ML estimates for possibly hypothetical materials (not simulated directly)

Crystal, Functional, Valence offset (film less substrate) [eV]
"RbYS2(10-14) covered by MgO(100), fit 2", ML-r²SCAN+rVV10 with HSE06 band edges, -1.21